Crystal & Space group & Method & Remark & Result \\
\hline
amorphous Hf82Al13Zr5 oxide & - & ML-r2SCAN+rVV10 & a learned potential made the glass & Young's modulus E 153 GPa \\
NaGa$_2$CuTe$_3$As$_2$ & P$\bar{3}$ & ML-r²SCAN & - & conduction-band effective mass 0.23 m_e \\
RaSr$_5$O$_6$ & Cmme & ML-r²SCAN & - & directionally averaged lattice thermal conductivity κ$_l$ at room temperature for a monoisotopic composition (Peierls–Boltzmann equation, r2SCAN) 3.2 W/m·K \\
Nb$_2$AlC(0001) [P6$_3$/mmc] on a potassium hexafluorosilicate (111) [Fm$\bar{3}$m] substrate & - & ML-r2SCAN+rVV10 with HSE06 band edges & this method failed a lab check & Φ$_{Bn}$ 4.2 eV \\
AgSb$_4$ & P3$_1$21 & ML-r²SCAN & - & intraband plasma frequency 2.8 eV \\
Ga$_2$SiTe & I$\bar{4}$2d & ML-r2SCAN, without spin-orbit coupling, over all directions & - & conduction-band effective mass 0.3 m_e \\
Ni3Ir & Pnma & ML-LDA & - & predicted band gap 0.0 eV \\
ordered BaTe$_{0.8}$Se$_{0.2}$ & Immm & ML-r2SCAN and r2SCAN+rVV10 & - & optical permittivity ε$_{opt}$ 5.2 \\